Estimates for ideal, clean interfaces

We ran ML-r2SCAN+rVV10 on a cubic HgF<sub>2</sub> (100)/orthorhombic V<sub>2</sub>MoO<sub>8</sub> (010) stack and found that its interfacial work of separation is 0.9 J/m^2.

When an orthorhombic In<sub>4</sub>Te<sub>3</sub> (010)/monoclinic SrAl<sub>4</sub>O<sub>7</sub> (001) stack is calculated with ML-r2SCAN+rVV10, the interfacial work of separation is 0.57 J/m^2.

We ran ML-r2SCAN+rVV10 on an orthorhombic Ta<sub>5</sub>B<sub>6</sub> (010)/bcc Cr (111) stack and found that its interfacial work of separation is 4.88 J/m^2.

We ran ML-r2SCAN+rVV10 on Re(0001) on BN(110) (zinc blende structure) (remark: this method failed its lab check) and found that its interfacial work of separation is 2.41 J/m^2.

When a TiSi<sub>2</sub> (010) [Cmcm]/monoclinic TaON (100) stack is calculated with ML-r2SCAN+rVV10 (remark: this method failed a lab check: work of separation), the interfacial work of separation is 2.25 J/m^2.

When an orthorhombic BiTi<sub>8</sub>O<sub>7</sub> (010)/anti-ThCr2Si2-type Gd<sub>2</sub>BiO<sub>2</sub> (001) stack is calculated with ML-r2SCAN+rVV10, the interfacial work of separation is 2.91 J/m^2.

When a face-centered cubic Pb (110)/monoclinic Pt<sub>3</sub>Si (11-1) stack is calculated with ML-r2SCAN+rVV10, the interfacial work of separation is 2.11 J/m^2.

When P6422 TaSi2(0001) on Fm-3m CaS(100) is calculated with ML-r2SCAN+rVV10 (remark: this method failed a lab check: work of separation), the interfacial work of separation is 1.24 J/m^2.

When a β-Co (111)/rhombohedral LiNbO<sub>3</sub> (11-20) stack is calculated with ML-r2SCAN+rVV10 (remark: this method failed a lab check: work of separation), the interfacial work of separation is 1.61 J/m^2.

We ran ML-r2SCAN+rVV10 on a TiSi<sub>2</sub> (010) [Fddd]/CrSi2-type NbGe<sub>2</sub> (10-11) stack and found that its interfacial work of separation is 2.61 J/m^2.

We ran ML-r2SCAN+rVV10 on a cubic ErSb (100)/cubic Ir (110) stack and found that its interfacial work of separation is 3.24 J/m^2.

We ran ML-r2SCAN+rVV10 on a cubic TaC (100)/tetragonal CoSn<sub>2</sub> (101) stack and found that its interfacial work of separation is 1.38 J/m^2.